Estimated by a model fitted to DFT

Crystal & Symmetry & System & Functional & Remark & Result \\
\hline
tungstenite (WS2) & P6_3/mmc & nearest-neighbor Ti_W–Cu_i pair & surrogate HSE06 & shallow levels aren't counted & (0/-) charge transition level above the VBM 0.18 eV \\
GaN & - & nearest-neighbor Hf_Ga–La_Ga pair & surrogate HSE06 & - & pair binding energy (neutral pair from neutral constituents, positive if bound) 0.12 eV \\
beta-Ga2O3 & C2/m & In on Ga's site next to Li on Ga's site & ML-HSE06 & shallow levels aren't counted & (0/-) charge transition level above the VBM 1.36 eV \\
CaF2 & Fm-3m & nearest-neighbor O_F–Si_Ca pair & ML-HSE06 & - & pair binding energy (neutral pair from neutral constituents, positive if bound) 3.2 eV \\
AlN & - & nearest-neighbor C_N–Sr_Al pair & surrogate HSE06 & shallow levels aren't counted & (2+/0) charge transition level above the VBM 1.13 eV \\
cubic Sc2O3 & Ia-3 & Be on Sc's site next to Zr on Sc's site & ML-predicted HSE06 & shallow levels aren't counted & (0/2-) charge transition level above the VBM 5.37 eV \\
monoclinic HfO2 & P21/c & As on O's site next to Mn on Hf's site & ML-HSE06 & - & pair binding energy (As_O′ + Mn_Hf′′ ⇌ (As_O-Mn_Hf)′′′, positive if bound) 0.08 eV \\
InGaZnO4 & P2/m & nearest-neighbor B_In–Sn_Ga pair, modeled as an ordered alloy & ML-estimated HSE06 & - & pair binding energy (neutral pair from neutral constituents, positive if bound) 0.24 eV \\
GaSb & - & nearest-neighbor As_Ga–Sr_Ga pair & surrogate HSE06 & - & pair binding energy (EF at midgap, positive if bound) 0.46 eV \\
hexagonal La2O3 & P-3m1 & C on La's site next to Sr on La's site & ML-estimated HSE06 & - & pair binding energy (C_La•• + Sr_La′ ⇌ (C_La-Sr_La)•, positive if bound) 0.68 eV \\
zinc-blende SiGe & - & complex formed by Ge-site Sn and a vanadium interstitial defect, modeled as an ordered alloy & ML-HSE06 & - & pair binding energy (Sn_Ge× + vanadium_i• ⇌ (Sn_Ge-vanadium_i)•, positive if bound) 0.2 eV \\
SnO & P4/nmm & interstitial Re diffusion, tetragonal, +3 charge state & estimated HSE06 & - & migration barrier 1.33 eV \\
YOF & R-3m & Va_Y-mediated C_Y diffusion, rhombohedral, -2 charge state & ML-predicted r2SCAN & - & migration barrier 2.74 eV \\
corundum (Al2O3) & - & nearest-neighbor B_Al–Ti_Al pair & estimated HSE06 & shallow levels aren't counted & (-/2-) charge transition level above the VBM 7.53 eV \\
Si & - & nearest-neighbor Ba_Si–C_Si pair & ML-HSE06 & - & pair binding energy (Ba_Si′ + C_Si× ⇌ (Ba_Si-C_Si)′, positive if bound) 1.49 eV \\
4H-SiC & P63mc & B on C's site next to Ni on C's site & ML-HSE06 & - & pair binding energy (B_C× + Ni_C• ⇌ (B_C-Ni_C)•, positive if bound) 1.48 eV \\
zinc-blende InP & F-43m & interstitial Ni next to interstitial O & ML-HSE06 & shallow levels aren't counted & (+/0) charge transition level above the VBM 0.38 eV \\
β-Si3N4 & - & nearest-neighbor Sn_Si–Sr_Si pair & ML-HSE06 & - & pair binding energy (Sn_Si× + Sr_Si• ⇌ (Sn_Si-Sr_Si)•, positive if bound) 0.26 eV \\
HfZrO4 & Pc & P on Hf's site next to Ta on Zr's site, an ordered alloy & ML-estimated HSE06 & - & pair binding energy (EF at the CBM, positive if bound) -0.47 eV \\
monoclinic ZrO2 & P21/c & C on O's site next to W on Zr's site & ML-estimated HSE06 & shallow levels aren't counted & (0/-) charge transition level above the VBM 4 eV \\
alpha-quartz SiO2 & P3221 & P on Si's site next to S on O's site & surrogate HSE06 & shallow levels aren't counted & (2+/+) charge transition level above the VBM 0.02 eV \\
MgO & Fm-3m & Fe on Mg's site next to Ge on Mg's site & ML-estimated HSE06 & shallow levels aren't counted & (3+/2+) charge transition level above the VBM 2.49 eV \\
ZnO & - & nearest-neighbor Cl_i–N_i pair & surrogate HSE06 & shallow levels aren't counted & (+/0) charge transition level above the VBM 1.04 eV \\
2H-WSe2 & - & nearest-neighbor C_Se–Li_W pair & ML-HSE06 & - & pair binding energy (C_Se× + Li_W• ⇌ (C_Se-Li_W)•, positive if bound) 1.25 eV \\